These calculated values have been blurred a little, so none is exact

Crystal, Case, Functional, Remark, Result
m-HfO2, Y_Hf-Li_i complex, approximate HSE06, some electrons of Y_Hf–Li_i(-2) may be the host's own; some electrons of Li_i(-1) may be the host's own, fixed-charge binding energy for Y_Hf(-1) + Li_i(-1) → Y_Hf–Li_i(-2) 0.07 eV
alpha-GaN, magnesium on the gallium site beside substitutional indium on the gallium sublattice, approximate HSE06, a level of In_Ga–Mg_Ga(0) may be missing, binding energy for In_Ga(0) + Mg_Ga(0) → In_Ga–Mg_Ga(0) -0.01 eV
Si-I, complex of the Na interstitial and Al on the Si sublattice at nearest-neighbour separation, approximate HSE06, -, binding energy (positive if they attract) (Fermi level at the conduction band's bottom) 0.79 eV